{"compound": "BaMg₂MnSe₄", "space_group": "Cmcm, No. 63", "method": "ML-r²SCAN+rVV10", "conduction-band effective mass [m₀]": 0.74}
{"compound": "LaAl0.5Ga0.5O3/AgTa0.5Sb0.5O3 on AgTaO3(001)", "method": "an ML model of a dielectric-dependent hybrid+SOC", "remark": "this method failed a lab check", "band offset VBM(LaAl₀.₅Ga₀.₅O₃) − VBM(AgTa₀.₅Sb₀.₅O₃) [eV]": -0.29}
{"compound": "amorphous yttrium hafnium silicon oxynitride (Y₀.₄₉Hf₀.₂₉Si₀.₂₂O₀.₉₉N₀.₅₁)", "method": "ML-r²SCAN with HSE06's shift", "remark": "a learned potential made the glass; this method failed a lab check", "estimated Tauc bandgap E_g [eV]": 3.89}
{"compound": "Sc3As", "space_group": "P42/n", "method": "ML-r²SCAN+rVV10", "α_V/3 at room temperature [×10⁻⁶ K⁻¹]": 10.5}
{"compound": "amorphous B₀.₅₄Si₀.₃Al₀.₁₆O₁.₆₅", "method": "ML-r²SCAN with HSE06's shift", "remark": "a learned potential made the glass; this method failed a lab check", "estimated Tauc bandgap E_g [eV]": 7.55}
{"compound": "amorphous As₀.₆₄Te₀.₁₉S₀.₁₁Sb₀.₀₆", "method": "an ML model of a learned potential", "mass density [g/cm³]": 4.80}
{"compound": "TiNb2O4", "space_group": "C2/m", "method": "ML-DFT (r2SCAN)", "ω_p [eV]": 2.19}
{"compound": "H₄S₃ScSeY₃", "space_group": "P-1, No. 2", "method": "ML-DFT (r2SCAN)", "m_h [m₀]": 0.57}
{"compound": "In₀.₁₈₇₅Al₀.₁₂₅Ga₀.₆₈₇₅As₀.₃₇₅P₀.₆₂₅–InₓAl₁₋ₓP (x = 0.5625) heterointerface grown on Si₀.₇₈₁₂₅Ge₀.₂₁₈₇₅(001)", "method": "ML-HSE06+SOC", "remark": "this method failed a lab check", "band offset CBM(In₀.₅₆₂₅Al₀.₄₃₇₅P) − CBM(In₀.₁₈₇₅Al₀.₁₂₅Ga₀.₆₈₇₅As₀.₃₇₅P₀.₆₂₅) [eV]": -0.13}
{"compound": "BMo₃Si", "space_group": "Cmcm, No. 63", "method": "ML-DFT (r2SCAN)", "bulk resistivity at room temperature [micro-ohm cm]": 37.8}
{"compound": "B20H22W2N2O8", "space_group": "P-1", "method": "ML-r²SCAN+rVV10", "conduction-band effective mass [m₀]": 6.4}
{"compound": "(01-11)-oriented MoPt₇ surface", "space_group": "R-3m, No. 166", "method": "ML-DFT (PBEsol)", "E_vac − E_F [eV]": 5.53}
{"compound": "trigonal Si₃N₄ (10-10)/PbClF (001) heterostructure, fit 2", "method": "ML-r²SCAN+rVV10 with HSE06 band edges", "band offset VBM(Si₃N₄) − VBM(PbClF) [eV]": 1.09}
{"compound": "Si₂Th₃", "space_group": "P4/mbm, No. 127", "method": "ML-DFT (r2SCAN)", "ω_p [eV]": 3.20}
{"compound": "Ba₂MnSe₅Sn", "space_group": "Cmc2₁, No. 36", "method": "ML-r²SCAN+rVV10", "m_h [m₀]": 2.22}
{"compound": "Ni", "space_group": "Im-3m", "system": "dilute O solute", "method": "ML-DFT (r2SCAN)", "solution enthalpy referenced to the pure solute element [eV]": 0.35}
{"compound": "Ga₂KN₂Sn₂Th₂", "space_group": "R-3m, No. 166", "method": "ML-r²SCAN+rVV10", "formation enthalpy [eV per atom]": -0.93}
{"compound": "(01-1)-oriented In₆O₁₂Te surface", "space_group": "P-1, No. 2", "method": "ML-DFT (r2SCAN)", "valence band maximum below the vacuum level [eV]": 6.79}
{"compound": "B₂Ba₂HgO₆", "space_group": "C2/m, No. 12", "method": "ML-r²SCAN0", "remark": "without LO-TO splitting", "highest phonon wavenumber at q = 0 (without LO–TO splitting) [1/cm]": 1346}
{"compound": "(01-12)-oriented Be₃Ta₂ surface", "space_group": "P-3m1, No. 164", "method": "ML-DFT (r2SCAN)", "E_vac − E_F [eV]": 4.29}
{"compound": "NiPt₃Sn₄Sr₂", "space_group": "P-4m2, No. 115", "method": "ML-DFT (r2SCAN)", "rigidity modulus [GPa]": 23.4}
{"compound": "(110)-oriented MgN₂Si surface", "space_group": "I-42d, No. 122", "system": "from the bulk band edges", "method": "ML-hybrid DFT (HSE06)", "valence band maximum below the vacuum level [eV]": 6.58}
{"compound": "MoO₇Y₂", "space_group": "P-1, No. 2", "method": "ML-r²SCAN+rVV10", "m_h [m₀]": 7.2}
{"compound": "Y2Pd5Au", "space_group": "Pbam", "method": "ML-DFT (r2SCAN)", "rigidity modulus [GPa]": 59}